Estimates, from a fitted model

Here, LiNb0.9Sb0.1GeO5 has an ML-estimated high-frequency dielectric constant of 3.96.
Here we consider Li0.92Cs0.08F, which has an ML-estimated high-frequency dielectric constant of 2.0.
ML-estimated electronic dielectric constant of Li9K3Sb4 at 300 K: 6.5
Moreover, Mn3Cs2Se4 has an ML-estimated high-frequency dielectric constant of 4.7.
Example 2.3. MgTa2O9Pb3 has an ML-estimated high-frequency relative permittivity of 5.4.
Here, H3SF9 has an ML-estimated electronic dielectric constant of 2.0.